Estimates for ideal, clean interfaces

Task: estimate the surrogate r2SCAN+rVV10 result for hexagonal C(0001)/Zr₅Al₃C(0001).
Answer: interfacial work of separation 1.09 J m⁻²

Q: What does surrogate r2SCAN+rVV10 give for ZrIr₃(100)/Ni₂Si(001)?
A: The interfacial work of separation is 4.82 J m⁻².

Task: estimate the surrogate r2SCAN+rVV10 result for TiH₂(112)/BaS(100) (remark: this method failed a lab check: work of separation).
Answer: interfacial work of separation 1.23 J m⁻²

Q: What does surrogate r2SCAN+rVV10 give for Ge(110)/PdS₂(001)?
A: The interfacial work of separation is 0.49 J m⁻².

Q: What does surrogate r2SCAN+rVV10 give for ThS₂(100)/La₂O₂Te(103)?
A: The interfacial work of separation is 0.91 J m⁻².

Task: estimate the surrogate r2SCAN+rVV10 result for P213 CoSi(111) on P3121 IrGe4(0001).
Answer: interfacial work of separation 3.79 J m⁻²

Task: estimate the surrogate r2SCAN+rVV10 result for Mg(0001) on top of MgB-terminated MgB₂(101̄4) (remark: this method has passed no lab check, and failed one on pairs that react).
Answer: interfacial work of separation 1.73 J m⁻²

Q: What does surrogate r2SCAN+rVV10 give for Co₂MnSn(100)/HfB₂(101̄1)?
A: The interfacial work of separation is 4.39 J m⁻².

Task: estimate the surrogate r2SCAN+rVV10 result for Sn(110)/MnO(100) (remark: this method failed a lab check: work of separation).
Answer: interfacial work of separation 0.72 J m⁻²

Q: What does surrogate r2SCAN+rVV10 give for Na(110) on top of NbC(001) (remark: this method has passed no lab check, and failed one on pairs that react)?
A: The interfacial work of separation is 0.93 J m⁻².

Task: estimate the surrogate r2SCAN+rVV10 result for I4/mmm Pa(101) on P63/mmc Mo2GaC(10-12).
Answer: interfacial work of separation 4.43 J m⁻²

Task: estimate the surrogate r2SCAN+rVV10 result for Pd(100)/Sr₂Ru₃O₁₀(101̄).
Answer: interfacial work of separation 2.18 J m⁻²

Task: estimate the surrogate r2SCAN+rVV10 result for rock-salt NbN(100)/ScSb(100).
Answer: interfacial work of separation 1.11 J m⁻²

Task: estimate the surrogate r2SCAN+rVV10 result for NiMnSb(100)/TiB(101).
Answer: interfacial work of separation 3.82 J m⁻²

Task: estimate the surrogate r2SCAN+rVV10 result for Al₃Sc(111) on top of MoO₂(1̄01) (remark: this method has passed no lab check, and failed one on pairs that react).
Answer: interfacial work of separation 2.58 J m⁻²

Q: What does surrogate r2SCAN+rVV10 give for Os(0001) on TiO2(101) (anatase structure) (remark: this method failed a lab check: a work of adhesion's change between two substrates)?
A: The interfacial work of separation is 1.23 J m⁻².

Task: estimate the surrogate r2SCAN+rVV10 result for Fm-3m ZrC(100) on Im-3m W(100).
Answer: interfacial work of separation 3.62 J m⁻²

Q: What does surrogate r2SCAN+rVV10 give for Fd-3m NdPt2(110) on Pm-3m TmMg(100)?
A: The interfacial work of separation is 3.71 J m⁻².

Task: estimate the surrogate r2SCAN+rVV10 result for SrTl(110)/Fe(110).
Answer: interfacial work of separation 2.39 J m⁻²

Task: estimate the surrogate r2SCAN+rVV10 result for Pm-3n V3Sn(111) on P63/mmc Tc(0001).
Answer: interfacial work of separation 5.1 J m⁻²

Task: estimate the surrogate r2SCAN+rVV10 result for Co(0001) on top of LiF(110) (remark: this method failed a lab check: a work of adhesion's change between two substrates).
Answer: interfacial work of separation 0.59 J m⁻²

Task: estimate the surrogate r2SCAN+rVV10 result for Pt(110)/K₂HgO₂(001) (remark: this method failed a lab check: work of separation).
Answer: interfacial work of separation 0.55 J m⁻²

Task: estimate the surrogate r2SCAN+rVV10 result for Er(0001)/MnO(100) (remark: this method failed a lab check: work of separation).
Answer: interfacial work of separation 2.21 J m⁻²

Task: estimate the surrogate r2SCAN+rVV10 result for AlAs(110)/ZnGa₂O₄(110).
Answer: interfacial work of separation 1.76 J m⁻²

Q: What does surrogate r2SCAN+rVV10 give for Im-3m V(100) on I4/mmm La2BiO2(101)?
A: The interfacial work of separation is 2.23 J m⁻².

Q: What does surrogate r2SCAN+rVV10 give for Co₂FeAl(110)/Li₂S(110) (remark: this method failed a lab check: work of separation)?
A: The interfacial work of separation is 1.3 J m⁻².

Q: What does surrogate r2SCAN+rVV10 give for FeRh(100)/LuIr₂(100)?
A: The interfacial work of separation is 4.54 J m⁻².

Q: What does surrogate r2SCAN+rVV10 give for Cu(111)/Pt₆Si₅(001)?
A: The interfacial work of separation is 3.29 J m⁻².

Task: estimate the surrogate r2SCAN+rVV10 result for Cu₃TaTe₄(100)/AlInP₂(001) [zincblende (100)].
Answer: interfacial work of separation 0.98 J m⁻²

Task: estimate the surrogate r2SCAN+rVV10 result for cubic CdS(100)/Li₂PdO₂(001).
Answer: interfacial work of separation 0.65 J m⁻²

Q: What does surrogate r2SCAN+rVV10 give for Cmcm Fe3Al2Si4(010) on Pnma MoO3(100) (remark: this method failed a lab check: work of separation)?
A: The interfacial work of separation is 2.03 J m⁻².

Q: What does surrogate r2SCAN+rVV10 give for P4/mbm Hf3Si2(100) on P21/c La2SiO5(100) (remark: this method failed a lab check: work of separation)?
A: The interfacial work of separation is 1.71 J m⁻².